# Predictions of a model fitted to DFT for materials that may not exist (not first-principles results)

Calculations on GaCu4Ni3Sn4Se16 [I-4] with ML-G0W0 with spin-orbit coupling yield an estimated band-gap energy of 0.52 eV.

With an ML model of the study of a defect (r²SCAN+rVV10, against HSE06's band edges), we obtain for Na at the Co position in Co(N3)2 [P2_1/c] (remark: further charges may be stable) an E_f(defect) at EF = (EV + EC)/2 for the most favorable chemical potentials of 0.89 eV.

Calculations on an oxygen atom occupying a tellurium lattice site (O_Te) in tetragonal Al2BiTe4 [P4/nnc] (in the growth that favours it most) with ML-r²SCAN with HSE06 band edges (remark: further charges may be stable) yield a defect formation energy with EF halfway between the VBM and CBM of 2.08 eV.

Calculations on orthorhombic WSrSb [Pma2] with ML-hybrid DFT (HSE06) yield an estimated band-gap energy of 0.00 eV.